Neural-network predictions for materials that may not exist:

1. amorphous Si72Y16Al12 oxide: ML-r²SCAN with HSE06's shift (remark: a learned potential made the glass; this method failed a lab check) estimated optical gap E_opt from Tauc extrapolation 6.64 eV